In0.17Ga0.83AgSe2 displays an ML-estimated band gap of 1.8 eV.
Mg2Ti0.9Hf0.1O4 displays an ML-estimated band gap of 3.5 eV.
Ag3As0.95P0.05O4 displays an ML-estimated band gap of 1.3 eV.
Y3AgSiSe7 (P63) displays an ML-estimated band gap of 2.1 eV.
Rb6Ta1.05Nb2.95Te22 displays an ML-estimated band gap of 0.69 eV.
Mg0.91Cu0.09Fe2O4 displays an ML-estimated band gap of 2.1 eV.
In2FeTe4 displays an ML-estimated band gap of 0.79 eV.
LaCsGeTe4 displays an ML-estimated band gap of 1.4 eV.
Er0.15Ho0.85Ni0.92Sb displays an ML-estimated band gap of 0.26 eV.
K3NdAs2S7.5O0.5 displays an ML-estimated band gap of 2.2 eV.
ZnS0.39Se0.61 displays an ML-estimated band gap of 2.9 eV.